ML estimates for possibly hypothetical materials (not calculations)

| Compound | Theory | Remark | Work of separation [J/m²] |
|---|---|---|---|
| bilayer Ge2CuF12 | ML-r2SCAN+rVV10 | this method failed a lab check | 0.294 |
| bilayer Ti2PS2 | ML-r2SCAN+rVV10 | this method failed a lab check | 0.371 |